Learned estimates of DFT results for known or invented materials

Compound  Space group  Method  Direct absorption onset at α = 10 μm⁻¹ [eV]
K7BaLu2B15O30  R32  ML-r²SCAN shifted to the HSE06 gap  7.95
AlSb2Zr2BrCl4  C2/c  ML-r²SCAN+rVV10 shifted to the HSE06 gap  1.61
CrTiSrO6  P42nm  ML-r²SCAN+U shifted to the HSE06 gap  2.28
KNaMg3O4  Cm  ML-r²SCAN shifted to the HSE06 gap  5.46
Gd3CF5  C2/c  ML-r²SCAN shifted to the HSE06 gap  3.55
Ac6SmBiS12  Pba2  ML-r²SCAN+rVV10 shifted to the HSE06 gap  3.41
AgPbF5  C2/c  ML-r²SCAN shifted to the HSE06 gap  2.27
Cs2PbGeCl6  P1  ML-r²SCAN shifted to the HSE06 gap with spin–orbit coupling  2.72
Pb2HfF8  P-1  ML-r²SCAN+rVV10 shifted to the HSE06 gap  6.87
TlBiTiO4  P21/c  ML-r²SCAN shifted to the HSE06 gap  4.24
SnBrF  Pnma  ML-r²SCAN+rVV10 shifted to the HSE06 gap  4.20
Er3Tl3In4S12  R-3m  ML-r²SCAN+rVV10 shifted to the HSE06 gap  3.12